Estimated by a model fitted to DFT

Task: estimate the estimated r2SCAN+rVV10 result for P42/mnm CoF2(100) on P-3m1 CaI2(0001).
Answer: work of separation 0.2 J/m²

Task: estimate the estimated r2SCAN+rVV10 result for yttrium oxide (110) deposited on polar orthorhombic zirconia(110).
Answer: work of separation 3.2 J/m²

Q: What does estimated r2SCAN+rVV10 give for I-42d SiO2(100) on Pnma Ca2Ge(001)?
A: The work of separation is 3 J/m².

Q: What does estimated r2SCAN+rVV10 give for palladium(110) deposited on silver aluminum telluride (110) (remark: this method failed a lab check: work of separation)?
A: The work of separation is 2.4 J/m².

Q: What does estimated r2SCAN+rVV10 give for SrAg5(10-10) deposited on tantalum dioxide (110)?
A: The work of separation is 1.5 J/m².

Task: estimate the estimated r2SCAN+rVV10 result for Pnma MoGe2(001) on Im-3m Cr(100).
Answer: work of separation 3.9 J/m²

Q: What does estimated r2SCAN+rVV10 give for neodymium monoselenide (100) deposited on sodium(111)?
A: The work of separation is 0.5 J/m².

Task: estimate the estimated r2SCAN+rVV10 result for Co2FeSi(111) deposited on potassium hexachloroplatinate (111) (remark: this method failed a lab check: work of separation).
Answer: work of separation 1.1 J/m²